Machine-learning estimates for known or invented materials

Task: estimate the ML-r2SCAN+U result for Mg5Ni3O8 (R-3m) (at 300 K).
Answer: lattice contribution to thermal conductivity in the isotopically pure limit 25.1 W/m-K